Neural-network predictions (not first-principles results):

Task: estimate the ML-r²SCAN+U result for trigonal CaMg(SO$_{4}$)$_{2}$ (P$\bar{3}$m1).
Answer: hole mass (in the ab plane) 2.31 m_e

Q: What does ML-DFT (r2SCAN) give for tetragonal Ac$_{3}$La$_{2}$Br$_{5}$O$_{5}$ (I$\bar{4}$m2)?
A: The hole mass (in the ab plane) is 2.17 m_e.

Q: What does ML-DFT (r2SCAN) give for trigonal ordered Cs$_{1.5}$K$_{0.5}$CrO$_{4}$ (P$\bar{3}$m1)?
A: The hole mass (in the ab plane) is 10.5 m_e.

Task: estimate the ML-r²SCAN+rVV10 result for BiAg2GaS4 (I-42m).
Answer: hole mass (in the ab plane) 0.73 m_e

Q: What does ML-r²SCAN+U give for LiLa3Co2O9 (P-3m1)?
A: The hole mass (in the ab plane) is 3.00 m_e.

Q: What does ML-r²SCAN+rVV10 give for Cs4Ca3Br10 (I4/mmm)?
A: The hole mass (in the ab plane) is 4.0 m_e.

Task: estimate the ML-DFT (r2SCAN) result for rhombohedral RbCd$_{4}$As$_{3}$ (R$\bar{3}$m).
Answer: hole mass (in the ab plane) 0.312 m_e

Q: What does ML-r²SCAN+rVV10 give for tetragonal Rb$_{5}$CoO$_{2}$Se (P4/mmm)?
A: The hole mass (in the ab plane) is 16.2 m_e.

Task: estimate the ML-DFT (r2SCAN) result for ZnRuWO6 (P42nm).
Answer: hole mass (in the ab plane) 4.5 m_e

Task: estimate the ML-DFT (r2SCAN) result for tetragonal NiMgPdF$_{6}$ (P4$_{2}$nm).
Answer: hole mass (in the ab plane) 7.5 m_e

Task: estimate the ML-DFT (r2SCAN) result for SrBeSiO4 (P4122).
Answer: hole mass (in the ab plane) 3.9 m_e

Task: estimate the ML-DFT (r2SCAN) result for Zr15V2W31O128 (R3).
Answer: hole mass (in the ab plane) 16.5 m_e

Task: estimate the ML-DFT (r2SCAN) result for rhombohedral ordered K$_{0.5}$Na$_{0.5}$AsH$_{4}$ (R$\bar{3}$m).
Answer: hole mass (in the ab plane) 1.65 m_e

Task: estimate the ML-r²SCAN+U result for tetragonal K$_{2}$TeWO$_{6}$ (I4/mmm).
Answer: hole mass (in the ab plane) 0.96 m_e

Q: What does ML-DFT (r2SCAN) give for tetragonal Na$_{2}$LiCuAg$_{2}$F$_{12}$ (I4/mcm)?
A: The hole mass (in the ab plane) is 7.3 m_e.

Q: What does ML-DFT (r2SCAN) give for Cs2NbOF5 (I4mm)?
A: The hole mass (in the ab plane) is 18.7 m_e.

Q: What does ML-DFT (r2SCAN) give for trigonal La$_{6}$MgSn$_{2}$S$_{14}$ (P3)?
A: The hole mass (in the ab plane) is 1.75 m_e.

Q: What does ML-r²SCAN+U+rVV10 give for tetragonal Rb$_{4}$CoSbCl$_{12}$ (P4/mmm)?
A: The hole mass (in the ab plane) is 2.32 m_e.

Q: What does ML-r²SCAN+rVV10 give for tetragonal BiCu$_{2}$GaSe$_{4}$ (I$\bar{4}$2m)?
A: The hole mass (in the ab plane) is 0.75 m_e.

Task: estimate the ML-DFT (r2SCAN) result for K2LaReN4 (I-4).
Answer: hole mass (in the ab plane) 3.5 m_e

Task: estimate the ML-DFT (r2SCAN) result for hexagonal ordered Na$_{3}$Al$_{0.25}$In$_{0.75}$H$_{6}$ (P6$_{3}$cm).
Answer: hole mass (in the ab plane) 6.3 m_e

Task: estimate the ML-DFT (r2SCAN) result for rhombohedral K$_{2}$Ca(TiO$_{3}$)$_{2}$ (R$\bar{3}$m).
Answer: hole mass (in the ab plane) 1.36 m_e

Task: estimate the ML-DFT (r2SCAN) result for tetragonal MgBe$_{35}$(CN$_{2}$)$_{36}$ (I$\bar{4}$2m).
Answer: hole mass (in the ab plane) 4.4 m_e

Q: What does ML-r²SCAN+U give for rhombohedral In$_{3}$MnO$_{6}$ (R$\bar{3}$)?
A: The hole mass (in the ab plane) is 4.5 m_e.

Q: What does ML-r²SCAN+rVV10 give for ThAu2Br4Cl2 (P4_2/mnm)?
A: The hole mass (in the ab plane) is 0.97 m_e.

Q: What does ML-DFT (r2SCAN) give for rhombohedral LuYO$_{2}$F$_{2}$ (R3m)?
A: The hole mass (in the ab plane) is 2.30 m_e.

Task: estimate the ML-DFT (r2SCAN) result for trigonal CsLu(SO$_{4}$)$_{2}$ (P$\bar{3}$).
Answer: hole mass (in the ab plane) 11.9 m_e

Task: estimate the ML-DFT (r2SCAN) result for tetragonal ordered Cs$_{0.5}$Li$_{0.5}$H (I$\bar{4}$2d).
Answer: hole mass (in the ab plane) 2.06 m_e

Q: What does ML-DFT (r2SCAN) give for KNaTl2Cu4F16 (I422)?
A: The hole mass (in the ab plane) is 20.8 m_e.

Q: What does ML-DFT (r2SCAN) give for Sm2O2(O2) (P31m)?
A: The hole mass (in the ab plane) is 2.86 m_e.

Task: estimate the ML-r²SCAN+rVV10 result for Fr3KTl2H6 (P-3m1).
Answer: hole mass (in the ab plane) 0.76 m_e

Q: What does ML-r²SCAN+rVV10 give for BaMgAsI (R3m)?
A: The hole mass (in the ab plane) is 1.12 m_e.